Estimates, from a fitted model

For each compound: ML-estimated mean atomic volume [Å³]; ML-estimated highest phonon frequency [cm⁻¹]; ML-estimated Debye temperature Θ_D [kelvin]; ML-estimated formation enthalpy [eV/atom]; ML-estimated thermal conductivity κ [W m⁻¹ K⁻¹]
Na<sub>9</sub>CaH<sub>4</sub>N<sub>5</sub>: 14.9 2000 382 -0.38 2.4
Ag<sub>0.95</sub>Ti<sub>0.05</sub>O<sub>2</sub> (silver titanium oxide) (C2/m): 12.7 740 287 -0.08 7.9
Sc-Rh compound ScRh<sub>2</sub>: 16.0 290 347 -0.66 22
C5H8Br3InAs: 15.6 3000 171 -0.18 1.4
ZnGe<sub>7</sub>N<sub>10</sub>: 12.2 910 586 -0.24 19
Ga-La compound Ga<sub>13</sub>La: 19.0 240 285 -0.21 24
Na<sub>2</sub>CdH<sub>8</sub>Se<sub>2</sub>O<sub>12</sub>: 11.1 2400 327 -1.19 1.3
Cu<sub>4</sub>Nb<sub>2</sub>WO<sub>12</sub> (copper niobium tungsten oxide): 12.2 910 385 -1.86 2.3